Machine-learning estimates, not calculations

With surrogate r²SCAN+rVV10, we obtain for Cmce Ga(100) on P63/mmc CuS(0001) an interface separation energy of 1.17 J/m².

With surrogate r²SCAN+rVV10, we obtain for P213 CoSi(111) on Cmce CoGe2(110) an interface separation energy of 3.64 J/m².

With surrogate r²SCAN+rVV10, we obtain for F4̄3m CdTe(111)A on P6₃mc PbI₂(0001) an interface separation energy of 0.23 J/m².

With surrogate r²SCAN+rVV10, we obtain for Fm3̄m YH₂(111) on P6/mmm ThIr₅(0001) an interface separation energy of 3.41 J/m².

With surrogate r²SCAN+rVV10, we obtain for P6₃/mmc Lu(0001) on Pm3̄m NdHg(110) an interface separation energy of 2.27 J/m².

With surrogate r²SCAN+rVV10, we obtain for P3̄m1 Tm₂O₂S(0001) on Fm3̄m SrSe(100) an interface separation energy of 0.56 J/m².

Calculations on C2/m TaSb₂(201̄) on Fm3̄m Pb(110) with surrogate r²SCAN+rVV10 yield an interface separation energy of 1.04 J/m².

With surrogate r²SCAN+rVV10, we obtain for P4mm PbTiO₃(100) on C2/m BiSe₂(100) an interface separation energy of 0.8 J/m².